| Crystal | Space group | Theory | Bulk modulus B$_0$ [GPa] |
|---|---|---|---|
| Co$_2$CrNi$_9$ | P-62m, no. 189 | ML-DFT-r2SCAN | 208 |
| Ca$_8$Cr$_3$O$_{24}$RhV$_4$ | P-1, no. 2 | ML-r²SCAN+U | 191 |
| Lu$_6$O$_{15}$Pm$_4$ | Ia-3, no. 206 | ML-DFT-r2SCAN | 149 |
| Co$_4$Pd$_3$Re$_2$Rh$_3$ | Amm2, no. 38 | ML-DFT-r2SCAN | 237 |
| Na3GaS3 | P21/c | ML-DFT-r2SCAN | 26.9 |
| Hf$_3$Pb | Fm-3c, no. 226 | ML-DFT-r2SCAN | 109 |
| Al$_2$MnNb | P4/mmm, no. 123 | ML-DFT-r2SCAN | 125 |
| F$_6$PbSn | P-1, no. 2 | ML-DFT-r2SCAN | 31.9 |
| GeO$_4$Ti | I-4m2, no. 119 | ML-r²SCAN+rVV10 | 219 |
| FrN$_2$Ta | I-42d, no. 122 | ML-DFT-r2SCAN | 65 |
| C$_6$HfPbSi$_2$Ti$_8$ | P1, no. 1 | ML-DFT-r2SCAN | 169 |
| MoScW$_2$ | P4/nmm, no. 129 | ML-DFT-r2SCAN | 167 |